Y2Pt3AuP4 (Pca21) was studied in ML-DFT-r2SCAN, where its ωp equals 2.71 eV. Within ML-r²SCAN+rVV10, non-crystalline Zn-Ga-O (cation ratio Zn:Ga = 86:14) (remark: a learned potential made the glass) is found to have an E of 89 GPa. Ca6TiAl8In2Pd9 (Cm) was studied in ML-DFT-r2SCAN, where its predicted E_gap equals 0.00 eV. Within ML-DFT-r2SCAN, Zr2NiZn (Amm2) is found to have an ωp of 3.27 eV.